Task: estimate the ML-DFT-r2SCAN result for Mg3Sn2Sb in C2/c.
Answer: formation energy with spin-orbit coupling -0.15 eV/atom